Machine-learning estimates, not calculations

[ML-predicted r²SCAN+rVV10] monoclinic CoGe (100) deposited on cubic HoTl (100): work of separation per unit area = 3.5 J m⁻²
[ML-predicted r²SCAN+rVV10] bcc Nb (110) deposited on orthorhombic SrSnO₃ (001) (remark: this method failed a lab check: work of separation): work of separation per unit area = 3.9 J m⁻²
[ML-predicted r²SCAN+rVV10] P-3m1 La2O2S(0001) on R-3m La2GeI2(0001): work of separation per unit area = 0.2 J m⁻²
[ML-predicted r²SCAN+rVV10] WC-type ZrTe (101̄0) deposited on cubic LaMg (110): work of separation per unit area = 1.5 J m⁻²